Neural-network predictions for real and hypothetical materials (not calculations)

When Bi(SH)S in #62 is calculated with ML-r2SCAN+rVV10, the effective hole mass for density of states calculations is 1.6 mₑ.
When AlMoO₄ in #30 is calculated with ML-r2SCAN+U and HSE06, the max. thickness-mode k² is 1.9 %.
We ran ML-r2SCAN+rVV10 on non-crystalline Sb₂₂Zn₂₉Se₄₉ (remark: a learned potential made the glass) and found that its mean coordination number ⟨r⟩ is 3.
When BaCaZnP₂ in #4 is calculated with ML-r2SCAN shifted to the HSE06 gap, the double refraction for 589 nm light is 0.16.
When C₇H₆FeNBi₃ in #2 is calculated with ML-r2SCAN+rVV10 shifted to the HSE06 gap, the index of refraction at 589 nm is 3.0.
When Ba₂MgZn₄In₃ in #115 is calculated with ML-r²SCAN, the imaginary part of the dielectric constant due to interband transitions at 0.5 eV is 56.
When Zn15As2Se6S12 in P31m is calculated with ML-r2SCAN+rVV10 and r2SCAN, the max. longitudinal piezo voltage constant g is 34 mV m/N.
We ran ML-r2SCAN+rVV10 on non-crystalline As₁₃Se₆₇Te₂₀ (remark: a learned potential made the glass) and found that its mean coordination number ⟨r⟩ is 2.